Machine-learning estimates, not calculations

Formula, Method, Remark, Work of separation (WoS) [J/m2]
P63/mmc Lu(10-11) on Fm-3m AgBr(111), surrogate r²SCAN+rVV10, this method failed a lab check: work of separation, 2.5
film of rhombohedral alumina(0001) on trigonal SrZn2P2(0001), surrogate r²SCAN+rVV10, -, 1.11
film of cubic Ti3AlN(111) on cubic platinum(111), surrogate r²SCAN+rVV10, -, 5.87
film of cubic TmMg(100) on tetragonal dysprosium oxytelluride (102), surrogate r²SCAN+rVV10, this method failed a lab check: work of separation, 2.02
film of orthorhombic Nb3B4(001) on orthorhombic zinc silicon nitride (010), surrogate r²SCAN+rVV10, this method failed a lab check: work of separation, 2.87
P4/nmm Ta2Se(001) on P-3m1 CaMg2Bi2(0001), surrogate r²SCAN+rVV10, this method failed a lab check: work of separation, 0.47
film of orthorhombic Ag3Sn(001) on hexagonal molybdenum monocarbide (10-10), surrogate r²SCAN+rVV10, -, 1.99
Fm-3m NaCl(110) on Pm-3m KTaO3(110), surrogate r²SCAN+rVV10, -, 0.88
Pm-3m RbAu(110) on Cmce KO(110), surrogate r²SCAN+rVV10, -, 0.43
P63/mmc Mg(0001) on Cmcm CaAg(010), surrogate r²SCAN+rVV10, -, 1.1
film of monoclinic Pt5Se4(001) on cubic germanium(110), surrogate r²SCAN+rVV10, this method failed a lab check: work of separation, 1.23
P42/mnm IrO2(110) on Fm-3m LiF(100), surrogate r²SCAN+rVV10, this method failed a lab check: work of separation, 1.04
film of cubic cobalt disilicide (111) on monoclinic tantalum diantimonide (10-1), surrogate r²SCAN+rVV10, -, 1.46
film of tetragonal zinc germanium phosphide (110) on tetragonal digallium pentatelluride (101), surrogate r²SCAN+rVV10, -, 1.04
P63/mmc NbSe2(0001) on R-3 MgTiO3(0001), surrogate r²SCAN+rVV10, this method failed a lab check: work of separation, 0.53
film of hexagonal molybdenum monocarbide (10-11) on cubic cadmium telluride (110), surrogate r²SCAN+rVV10, this method failed a lab check: work of separation, 1.43
Pna21 CdP2(100) on Pnma LaCrO3(100), surrogate r²SCAN+rVV10, -, 1.12
C2/m MgV2O6(001) on P-6m2 GaSe(0001), surrogate r²SCAN+rVV10, -, 0.25
film of tetragonal Ca4Sb2O(001) on tetragonal gold(I) bromide (001), surrogate r²SCAN+rVV10, -, 0.33
film of cubic ZrRu(110) on cubic Co2FeSi(110), surrogate r²SCAN+rVV10, -, 4.32
film of cubic gold(110) on tetragonal lanthanum oxychloride (001), surrogate r²SCAN+rVV10, this method failed a lab check: work of separation, 0.48
film of orthorhombic Pd2B(010) on orthorhombic strontium pyroniobate (010), surrogate r²SCAN+rVV10, this method failed a lab check: work of separation, 0.75
film of tetragonal Nb4N5(100) on orthorhombic barium metaniobate (001), surrogate r²SCAN+rVV10, this method failed a lab check: work of separation, 1.76
film of cubic chromium(100) on tetragonal lead titanate (210), surrogate r²SCAN+rVV10, this method failed a lab check: work of separation, 2.53